To the reader: each result here is what a machine-learned model estimates the named functional would give, not a calculation or measurement. Some random noise has been added.

Checked the ML-estimated HSE06 interstitial detachment energy (cost of moving the added interstitial far from the cluster, all species neutral) for an interstitial Hf atom attached to a cluster of three N substituted next to a vacancy in Ge (Fd-3m) and got 4.86 eV.
ML-estimated r2SCAN+rVV10 puts the relaxed interfacial work of separation for Rh(111) on Sr-ended orthorhombic perovskite-type SrHfO3(101) with a sheet density of 9.0e14 Si atoms per cm² trapped beneath the film (remark: this method failed a lab check: a work of adhesion's change between two substrates) at 1.7 J/m².
Density functional theory with ML-estimated r2SCAN puts the segregation energy (minimum dopant energy over interface sites minus its energy within the semiconductor) for S occupying one Si site at the SiGe(110) face beneath a layer of TiSi (remark: an idealized interface) at -2.8 eV.
The ML-estimated HSE06 data give the pair stabilization energy (energy saved by combining two neutral defects into a neutral complex) for the first-neighbour pair formed by a substitutional Ru atom and the Au interstitial in Ge as about 1.4 eV.
The short answer is that the ML-estimated r2SCAN+rVV10 relaxed separation energy per unit area for the Ru(0001)/Zr-ended orthorhombic perovskite-type CaZrO3(010) junction incorporating B at an areal density of 10.4 nm^-2 (remark: this method failed a lab check: a work of adhesion's change between two substrates) is about 3.18 J/m2.
Estimated segregation energy (best interface site versus semiconductor bulk, negative values favour pile-up) for Sn at a site normally held by Si at the interface that Si(001) forms with amorphous TiO2 (remark: an idealized interface; a learned potential made the glass) (ML-estimated r2SCAN): about 0.0 eV.
[ML-estimated HSE06] The pairing energy (isolated neutral defects minus neutral pair, positive if bound) for interstitial F captured by an empty S lattice site in WS2 (P63/mmc) is 3.4 eV.
Modelling a layer of Cr(110) on a substrate of TaN-ended TaN(11-21) (ε-TaN structure) with B at a coverage of 1/4 ML sandwiched between them (remark: this method has passed no lab check, and failed one on pairs that react) with ML-estimated r2SCAN+rVV10, one finds that the relaxed separation work is 3.4 J/m2.
Here the relaxed work of separation for Cd(0001) on B-ended ScB2(11-21) (aluminium diboride structure) with a sheet density of 3.6e14 Mg atoms per cm² where the two meet (remark: this method has passed no lab check, and failed one on pairs that react) is given by ML-estimated r2SCAN+rVV10 as 1.30 J/m2.
